Machine-learning estimates, not calculations

Crystal	Method	Remark	Interfacial work of separation [J/m²]
P42/mnm SnO2(100) on P42/mmc PtS(101)	ML-predicted r²SCAN+rVV10	-	0.71
orthorhombic BiInO3(010) on tetragonal PbTiO3(100)	ML-predicted r²SCAN+rVV10	-	1.55
hexagonal Hf(10-11) on tetragonal AlGaAs2(001) [zincblende (100)]	ML-predicted r²SCAN+rVV10	this method failed a lab check: work of separation	2.59
tetragonal MnPd(101) on orthorhombic FeB(001)	ML-predicted r²SCAN+rVV10	-	3.15
α-V3S(110) on cubic SnTe(100)	ML-predicted r²SCAN+rVV10	this method failed a lab check: work of separation	1.66
R-3m Pt3Te4(0001) on Cmcm Nb2B3(010)	ML-predicted r²SCAN+rVV10	-	2.3
hexagonal YGa2(10-11) on monoclinic Ni3Sn4(20-1)	ML-predicted r²SCAN+rVV10	-	2.17
hexagonal ScB2(11-20) on tetragonal Ta3B2(110)	ML-predicted r²SCAN+rVV10	-	4.71